Estimated by a model fitted to DFT

Compound, Space group, Case, Functional, Remark, Result
2H-MoS2, No. 194, carbon interstitial neighboring the nickel interstitial (C(i)–Ni(i)), ML-predicted HSE06, shallow levels aren't counted, transition level above valence band (+2/+1) 0.38 eV
monoclinic HfO2, No. 14, "migration of the iodine interstitial, monoclinic, +3 charge state", surrogate HSE06, -, migration barrier 2.24 eV
tetragonal HfSiO4, No. 141, substitutional beryllium impurity at the hafnium site neighboring a substitutional fluorine impurity at the oxygen site (Be(Hf)–F(O)), surrogate HSE06, shallow levels aren't counted, transition level above valence band (+1/-1) 0.89 eV
bixbyite In2O3, -, substitutional beryllium impurity at the indium site neighboring a substitutional nitrogen impurity at the oxygen site (Be(In)–N(O)), ML-predicted HSE06, -, binding energy (positive if they attract) (Fermi level at the host's own trapped hole's level) 2.14 eV
m-ZrO2, -, substitutional germanium impurity at the zirconium site neighboring a substitutional phosphorus impurity at the oxygen site (Ge(Zr)–P(O)), ML-estimated HSE06, -, binding energy (positive if they attract) (Ge_Zr(-2) + P_O(-1) → Ge_Zr–P_O(-3)) 0.11 eV
TaN, P-6m2, "Cu migration by the vacancy mechanism, WC-type, on N's site, paired with a vacancy of N", surrogate r2SCAN, -, migration barrier 4.69 eV
β-Ga2O3, C2/m, C on O's site next to La on Ga's site, ML-predicted HSE06, -, binding energy (positive if they attract) (Fermi level at the host's own trapped hole's level) -0.65 eV
alpha-SnO, No. 129, substitutional carbon impurity at the tin site neighboring a substitutional sulfur impurity at the oxygen site (C(Sn)–S(O)), estimated HSE06, -, binding energy (positive if they attract) (C_Sn(+2) + S_O(0) → C_Sn–S_O(+2)) 0.94 eV
cubic BN, No. 216, "migration of the cobalt interstitial, zinc-blende, +2 charge state", ML-HSE06, -, migration barrier 1.46 eV
cubic Sc2O3, No. 206, "chlorine–vacancy pair moving on the oxygen sublattice, bixbyite, +1 charge state", estimated r2SCAN, -, migration barrier 2.77 eV
Au, -, platinum–vacancy pair moving on the gold sublattice, ML-estimated r2SCAN, -, migration barrier 1.12 eV
monoclinic ordered Hf0.5Zr0.5O2, No. 7, "substitutional carbon impurity at the oxygen site neighboring a substitutional sodium impurity at the zirconium site (C(O)–Na(Zr)), ordered alloy", ML-HSE06, -, binding energy (positive if they attract) (C_O(+6) + Na_Zr(-1) → C_O–Na_Zr(+5)) 3.08 eV
corundum (Al2O3), -, substitutional potassium impurity at the aluminum site neighboring a substitutional strontium impurity at the aluminum site (K(Al)–Sr(Al)), estimated HSE06, -, binding energy (positive if they attract) (K_Al(0) + Sr_Al(-1) → K_Al–Sr_Al(-1)) 1.21 eV
β-Si3N4, P63/m, K on Si's site next to Ti on Si's site, ML-predicted HSE06, -, binding energy (positive if they attract) (K_Si(+1) + Ti_Si(0) → K_Si–Ti_Si(+1)) 0.65 eV
rutile SnO2, P42/mnm, La on Sn's site next to a vacancy of Sn, ML-predicted HSE06, shallow levels aren't counted, transition level above valence band (0/-1) 1.42 eV
GaP, -, substitutional cadmium impurity at the gallium site neighboring a substitutional iodine impurity at the phosphorus site (Cd(Ga)–I(P)), surrogate HSE06, shallow levels aren't counted, transition level above valence band (+1/-1) 2.21 eV